| crystal | space group | system | method | remark | result |
|---|---|---|---|---|---|
| CeTeSe | Pnma | - | ML-r²SCAN | - | estimated band gap 0.0 eV |
| TiSb3Se8 | R-3m | - | ML-HSE | - | estimated band gap 0.0 eV |
| Fe7O8(OH)4 | Cm | - | ML-r2SCAN+U | - | electron effective mass 7 electron masses |
| YZnSn | P63/mmc | (10-11) surface | ML-r²SCAN | - | adsorption energy of O by r2SCAN -2.4 eV |
| CaGaAlGe | P-3m1 | - | ML-r²SCAN | - | formation energy -0.4 eV per atom |
| Y2WO6 | P212121 | N on O's site | ML-r2SCAN with HSE06 band edges | further charges may be stable | transition level above valence band (+1/0) 2.1 eV |
| Al2 S5 Sr1 Zn1 | C222 | neutral S vacancy defect, in the sulfur-rich limit | ML-r2SCAN+rVV10 | - | formation energy 3.4 eV |
| GaN(10−10) covered by Au(001) | - | - | ML-r2SCAN+rVV10 with HSE06 band edges | - | electron barrier 1.6 eV |
| La1 Np3 Rb4 S8 | R-3m | at T = 300 K | ML-r2SCAN+rVV10 | - | isotopically pure lattice thermal conductivity 3.1 W/(m K) |
| melt-quenched amorphous Si0.78Ta0.15Y0.07Ox | - | - | an ML model of a learned potential | - | density 3.1 g/cm³ |
| monolayer MoSe2 in contact with RuO2(110) | - | - | ML-r2SCAN+rVV10 with HSE06 band edges | this method failed a lab check | electron barrier 1.4 eV |
| H10 K4 Mg3 | Cmce | H vacancy defect | ML-r2SCAN with HSE06 band edges | further charges may be stable | transition level above valence band (0/-1) 4.0 eV |